Surrogate-model predictions

rock-salt titanium carbide, C-vacancy-assisted migration of C-site In | ML-DFT-r2SCAN | migration barrier 5.75 eV
4H-silicon carbide, Si-vacancy-assisted migration of Si-site H, +1 charge state | ML-predicted DFT-HSE06 | migration barrier 4.13 eV
bixbyite yttrium oxide, migration of the B interstitial, -1 charge state | surrogate DFT-r2SCAN | migration barrier 1.69 eV
β-gallium oxide, migration of the Pd interstitial, +4 charge state | surrogate DFT-HSE06 | migration barrier 1.52 eV
diamond-cubic carbon, migration of the Fe interstitial, +2 charge state | surrogate DFT-HSE06 | migration barrier 2.5 eV
rock-salt magnesium oxide, migration of the Te interstitial, neutral | ML-DFT-HSE06 | migration barrier 0.93 eV
zinc-blende indium phosphide, In-vacancy-assisted migration of In-site Na, -5 charge state | ML-DFT-r2SCAN | migration barrier 1.72 eV
In2O3 in Ia-3, K migration by the vacancy mechanism, bixbyite, on In's site, paired with a vacancy of In, charge -5 | estimated DFT-HSE06 | migration barrier 2.15 eV
tetragonal zirconia, migration of the As interstitial, -1 charge state | ML-estimated DFT-HSE06 | migration barrier 0.88 eV
zircon-type ZrSiO4, migration of the As interstitial, +5 charge state | ML-estimated DFT-r2SCAN | migration barrier 1.33 eV
hexagonal lanthanum oxide, migration of the Cu interstitial, -1 charge state | estimated DFT-r2SCAN | migration barrier 0.79 eV
garnet YAG, migration of the C interstitial, +4 charge state | estimated DFT-r2SCAN | migration barrier 1.4 eV
wurtzite gallium nitride, migration of the P interstitial, +1 charge state | ML-predicted DFT-r2SCAN | migration barrier 1.21 eV
rutile tin dioxide, migration of the vanadium interstitial, +5 charge state | ML-estimated DFT-r2SCAN | migration barrier 0.71 eV
YF3 in Pnma, As migration by the interstitial mechanism, orthorhombic, charge -1 | ML-DFT-r2SCAN | migration barrier 0.57 eV
Si in Fd-3m, Al migration by the interstitial mechanism, diamond-cubic, charge +3 | ML-estimated DFT-r2SCAN | migration barrier 1.24 eV